{"formula": "non-crystalline Si0.46Ta0.42Al0.12O1.932N0.145", "xc": "ML-HSE06", "remark": "a learned potential made the glass", "predicted gap with tail states [eV]": 4.26}